{"compound": "glassy La0.78B0.22Ox", "method": "ML-r2SCAN+rVV10", "remark": "a learned potential made the glass", "Young's modulus [GPa]": 76}
{"compound": "ZnS0.3125Se0.5Te0.1875/GaP on a (110) GaP substrate", "method": "ML-HSE06+SOC", "remark": "this method failed a lab check", "barrier height for holes going from the first layer to the second layer [eV]": 0.0}
{"compound": "monoclinic Cu6Zn3Sn3Se4S8", "space_group": "Cm, #8", "system": "Li_Zn", "method": "ML-HSE06 hybrid DFT", "remark": "further charges may be stable", "(-1/0) acceptor level above the valence band [eV]": 0.1}
{"compound": "(O2)RhF5", "space_group": "Immm", "method": "ML-r2SCAN+rVV10", "estimated energy band gap [eV]": 0.0}
{"compound": "Bi4As2Se3", "space_group": "P-3m1", "system": "N on Bi's site", "method": "an ML model of the study of a defect (r2SCAN+rVV10, against HSE06's band edges)", "remark": "further charges may be stable", "mid-gap defect formation energy in the most favourable chemical-potential limit [eV]": 3.0}
{"compound": "CrV2O7", "space_group": "C2/c", "system": "(001) surface", "method": "ML-r2SCAN meta-GGA", "vacuum work function [eV]": 6.9}
{"compound": "orthorhombic B4O3N2", "space_group": "Fdd2, #43", "system": "V_O (q = 0), O-rich chemical potentials", "method": "ML-r2SCAN meta-GGA", "E_form [eV]": 6.7}
{"compound": "Zr31N32", "space_group": "Pm-3m", "method": "ML-r2SCAN meta-GGA", "shear modulus μ [GPa]": 161}
{"compound": "TiSi2(001) (Fddd) on Ti(10-11) (P63/mmc)", "method": "ML-r2SCAN+rVV10", "remark": "this method failed a lab check", "work of separation W_sep [J/m²]": 4.5}
{"compound": "tetragonal barium triselenide", "space_group": "P-421m, #113", "system": "N_Se, in the growth limit that most favours this defect", "method": "ML-r2SCAN+rVV10 with HSE06 band edges", "remark": "further charges may be stable", "formation energy for EF in the middle of the band gap [eV]": 3.6}
{"compound": "hexagonal Zr3Pd3Zn2", "space_group": "P63/mcm, #193", "method": "ML-r2SCAN meta-GGA", "ΔHf [eV/atom]": -0.6}
{"compound": "orthorhombic BaP10", "space_group": "Cmc21, #36", "system": "C_P", "method": "ML-DD-RSH-CAM", "remark": "further charges may be stable", "(-1/0) acceptor level above the valence band [eV]": 0.8}
{"compound": "trigonal Th3O", "space_group": "P321, #150", "method": "ML-r2SCAN meta-GGA", "shear modulus μ [GPa]": 34}
{"compound": "NbFe4Zn", "space_group": "F-43m", "system": "Nb migration by the interstitial mechanism, path: the easiest", "method": "ML-r2SCAN on a learned potential's paths", "barrier height for migration [eV]": 0.8}
{"compound": "cubic dipalladium silicide", "space_group": "Fm-3m, #225", "method": "ML-r2SCAN meta-GGA", "shear modulus μ [GPa]": 44}
{"compound": "triclinic Na2Cu2Sr4O11·2H2O", "space_group": "P-1, #2", "method": "ML-HSE06 hybrid DFT", "ε∞": 3.2}